Neural-network predictions

According to ML-r2SCAN+rVV10, amorphous Fe49Ta32Lu19 oxide (remark: a learned potential made the glass) has a Young's modulus of 96 GPa.

At the ML-r2SCAN+rVV10 level, amorphous S38Ag3Se59 (remark: a learned potential made the glass) shows a Young's modulus of 12 GPa.

At the ML-r2SCAN+rVV10 level, amorphous Si14Te56S30 (remark: a learned potential made the glass) shows a Young's modulus of 17 GPa.

At the ML-r2SCAN level, amorphous Fe–Ni–Y–B (88 at.% Fe, 4 at.% Ni, 3 at.% Y and 5 at.% B) (remark: a learned potential made the glass; the modulus is about 15% above a fully relaxed glass's) shows a Young's modulus of 136 GPa.

According to ML-r2SCAN+rVV10, amorphous titanium (3.044 g/cc) (remark: a learned potential made the glass) has a Young's modulus of 156 GPa.

At the ML-r2SCAN level, amorphous Co–Y–Si (29 at.% Co, 11 at.% Y and 60 at.% Si) (remark: a learned potential made the glass; the modulus is about 15% above a fully relaxed glass's) shows a Young's modulus of 143 GPa.

At the ML-r2SCAN+rVV10 level, amorphous SiCN (atomic ratio Si:C:N = 32:52:16, 2.592 g/cc) (remark: a learned potential made the glass) shows a Young's modulus of 226 GPa.

At the ML-r2SCAN+rVV10 level, amorphous Nb52Ti40Ta8 oxide (remark: a learned potential made the glass) shows a Young's modulus of 88 GPa.

According to ML-r2SCAN+rVV10, amorphous Ge61Lu39 oxide (remark: a learned potential made the glass) has a Young's modulus of 85 GPa.

At the ML-r2SCAN+rVV10 level, amorphous Ti37Pb22S41 (remark: a learned potential made the glass) shows a Young's modulus of 57 GPa.

At the ML-r2SCAN+rVV10 level, amorphous Ge12Sn6Te82 (remark: a learned potential made the glass) shows a Young's modulus of 21 GPa.

At the ML-r2SCAN+rVV10 level, amorphous GaTaO<sub>x</sub> (Ga:Ta = 54:46) (remark: a learned potential made the glass) shows a Young's modulus of 91 GPa.

At the ML-r2SCAN+rVV10 level, amorphous N55Ba45 at 2.475 g/cm³ (remark: a learned potential made the glass) shows a Young's modulus of 48 GPa.

According to ML-r2SCAN, amorphous Co–B–C (74 at.% Co, 22 at.% B and 4 at.% C) (remark: a learned potential made the glass; the modulus is about 15% above a fully relaxed glass's) has a Young's modulus of 187 GPa.

At the ML-r2SCAN+rVV10 level, amorphous InWSnO<sub>x</sub> (In:W:Sn = 67:22:11) (remark: a learned potential made the glass) shows a Young's modulus of 92 GPa.

At the ML-r2SCAN+rVV10 level, amorphous Si<sub>0.316</sub>C<sub>0.684</sub>:H (5 at.% H, 2.329 g/cc) (remark: a learned potential made the glass) shows a Young's modulus of 185 GPa.

At the ML-r2SCAN+rVV10 level, amorphous La-Si-Hf-B-O-N (cation ratio La:Si:Hf:B = 61:14:13:12, N/(N+O) = 0.45) (remark: a learned potential made the glass) shows a Young's modulus of 84 GPa.

At the ML-r2SCAN level, amorphous Fe–Co–Al–B (46 at.% Fe, 29 at.% Co, 9 at.% Al and 16 at.% B) (remark: a learned potential made the glass; the modulus is about 15% above a fully relaxed glass's) shows a Young's modulus of 166 GPa.

At the ML-r2SCAN+rVV10 level, amorphous Al83Hf17 oxide (remark: a learned potential made the glass) shows a Young's modulus of 160 GPa.

At the ML-r2SCAN+rVV10 level, amorphous Si<sub>0.111</sub>C<sub>0.656</sub>N<sub>0.233</sub>:H (10 at.% H, 2.224 g/cc) (remark: a learned potential made the glass) shows a Young's modulus of 182 GPa.

According to ML-r2SCAN+rVV10, amorphous boron silicon phosphorus oxide (Si/(B+Si+P) = 0.17, P/(B+Si+P) = 0.04) (remark: a learned potential made the glass) has a Young's modulus of 32 GPa.

According to ML-r2SCAN+rVV10, amorphous Si–As–Te–Se (4 at.% Si, 25 at.% As, 55 at.% Te and 16 at.% Se) (remark: a learned potential made the glass) has a Young's modulus of 18 GPa.

At the ML-r2SCAN+rVV10 level, amorphous Ge–Si–Se (49 at.% Ge, 23 at.% Si and 28 at.% Se) (remark: a learned potential made the glass) shows a Young's modulus of 62 GPa.

At the ML-r2SCAN+rVV10 level, amorphous SiZnO<sub>x</sub> (Si:Zn = 73:27) (remark: a learned potential made the glass) shows a Young's modulus of 61 GPa.

According to ML-r2SCAN+rVV10, amorphous Ti58Nb29Ba13 oxide (remark: a learned potential made the glass) has a Young's modulus of 90 GPa.

At the ML-r2SCAN level, amorphous Ir–Hf–Mo (85 at.% Ir, 11 at.% Hf and 4 at.% Mo) (remark: a learned potential made the glass; the modulus is about 15% above a fully relaxed glass's) shows a Young's modulus of 184 GPa.

At the ML-r2SCAN+rVV10 level, amorphous Si<sub>0.096</sub>C<sub>0.904</sub>:H (48 at.% H, 2.459 g/cc) (remark: a learned potential made the glass) shows a Young's modulus of 288 GPa.

At the ML-r2SCAN+rVV10 level, amorphous AlYSiO<sub>x</sub> (Al:Y:Si = 49:34:17) (remark: a learned potential made the glass) shows a Young's modulus of 115 GPa.

At the ML-r2SCAN+rVV10 level, amorphous Ni46Sr19Hf18Si17 oxynitride with 32% N (remark: a learned potential made the glass) shows a Young's modulus of 94 GPa.

At the ML-r2SCAN level, amorphous HfS (atomic ratio Hf:S = 80:20) (remark: a learned potential made the glass; the modulus is about 15% above a fully relaxed glass's) shows a Young's modulus of 111 GPa.

At the ML-r2SCAN+rVV10 level, amorphous SnZnZrO<sub>x</sub> (Sn:Zn:Zr = 56:25:19) (remark: a learned potential made the glass) shows a Young's modulus of 123 GPa.

According to ML-r2SCAN, amorphous Cu–La–B–P (41 at.% Cu, 24 at.% La, 11 at.% B and 24 at.% P) (remark: a learned potential made the glass; the modulus is about 15% above a fully relaxed glass's) has a Young's modulus of 70 GPa.